Machine-learning estimates, not calculations

[surrogate HSE06] β-Ga2O3, nearest-neighbor pair of substitutional silicon on the oxygen sublattice and phosphorus in place of one gallium atom (remark: shallow levels aren't counted): transition level above valence band (+4/+2) = 1.76 eV